Surrogate-model predictions

HfO2 (Pca21), In on Hf's site next to Y on Hf's site / ML-estimated hybrid DFT (HSE06) (remark: shallow levels aren't counted) / trap level E_t − E_v (2+/+) 0.35 eV
diamond cubic Si (Fd-3m), (v(Si) + Co(i)) complex / estimated hybrid DFT (HSE06) (remark: shallow levels aren't counted) / trap level E_t − E_v (-/2-) 1.11 eV
zinc-blende CdTe (F-43m), F on Te's site next to interstitial Co / surrogate hybrid DFT (HSE06) / E_bind (p-type limit, E_F = E_v, positive means attraction) -0.27 eV
ZrN (Fm-3m), Pt migration by the vacancy mechanism, rock-salt, on Zr's site, paired with a vacancy of Zr / surrogate DFT (r2SCAN) / migration barrier 3.7 eV
monoclinic Ga2O3, (Sr(Ga) + Ga(i)) complex / ML-predicted hybrid DFT (HSE06) (remark: shallow levels aren't counted) / trap level E_t − E_v (2+/0) 4.03 eV
rutile TiO2 (P42/mnm), F(i) diffusion, +1 charge state / ML-predicted DFT (r2SCAN) / migration barrier 1.6 eV
alpha-Al2O3 (R-3c), (W(Al) + K(i)) complex / surrogate hybrid DFT (HSE06) / E_bind ((W(Al)-K(i))³⁺ from W(Al)²⁺ + K(i)⁺, positive means attraction) -0.62 eV
bulk 2H-WSe2 (P63/mmc), Lu(i) diffusion, +3 charge state / ML-estimated DFT (r2SCAN) / migration barrier 1.54 eV
A-La2O3, (C(La) + v(La)) complex / ML-hybrid DFT (HSE06) (remark: shallow levels aren't counted) / trap level E_t − E_v (6-/8-) 4.79 eV
cubic Sc2O3 (Ia-3), (Al(Sc) + S(O)) complex / ML-estimated hybrid DFT (HSE06) (remark: shallow levels aren't counted) / trap depth E_c − E_t (2+/0) 3.65 eV
cuprite Cu2O (Pn-3m), Hf(i) diffusion, +2 charge state / surrogate DFT (r2SCAN) / migration barrier 1.15 eV
2H-MoS2 (P63/mmc), F on S's site next to Sr on Mo's site / ML-estimated hybrid DFT (HSE06) / E_bind ((F(S)-Sr(Mo))⁰ from F(S)⁺ + Sr(Mo)⁻, positive means attraction) 2.01 eV